Calculated results with some random noise added

Within approximate DFT-HSE06, the Al–Nb complex (AlHf–NbHf) in baddeleyite-type hafnia is found to have a binding energy of the complex for Al_Hf^- + Nb_Hf^- ⇌ (Al_Hf-Nb_Hf)^2- (positive means attraction) of -0.01 eV.